Values estimated by a neural network for real and hypothetical materials.

Li₂V₂BRu₂ [C222₁], (011) slab | ML-DFT-r2SCAN | work function 3.5 eV
Ti-V-Re compound TiV₄Re₅ [P4/mmm] | ML-DFT-r2SCAN | plasma frequency 5.5 eV
Ca₅SnS₄ (calcium tin sulfide) [I4/m] | ML-r2SCAN+rVV10 | energy of formation -2.1 eV/atom
Be3MnSe4 [I-42m] | ML-DFT-r2SCAN | mean lattice thermal conductivity with one isotope of each element at 300 K by the Boltzmann equation in r2SCAN 28 W/(m K)
amorphous GeSiSe (atomic ratio Ge:Si:Se = 17:24:59) | ML-DFT-HSE06 (remark: a learned potential made the glass) | predicted gap without tail states 2.5 eV
TaON [C2/m] | ML-DFT-r2SCAN | predicted band gap 2.6 eV
ZrOSe [P6̄2m], (101̄2) slab | ML-DFT-r2SCAN | ionization energy 5.6 eV
OsPb on amorphous Al2O3 | ML-DFT-r2SCAN (remark: a learned potential made the glass; this method failed a lab check) | effective work function 4.1 eV
BL NbTe₂ | ML-r2SCAN+rVV10 (remark: this method failed a lab check) | work of separation 0.45 J/m²
BL Bi₃SBr₇ | ML-r2SCAN+rVV10 (remark: this method failed a lab check) | work of separation 0.21 J/m²
amorphous SiO₂/HfO₂ stack with an oxide layer whose cations are 75% lithium and 25% zirconium | ML-DFT-r2SCAN (remark: a learned potential made the glass; this method failed a lab check; the HfO2 is largely crystalline) | threshold shift -0.74 V
SrGd₈Nb₂O₁₆ (strontium gadolinium niobium oxide) [P1] | ML-r2SCANh | electronic permittivity 4.6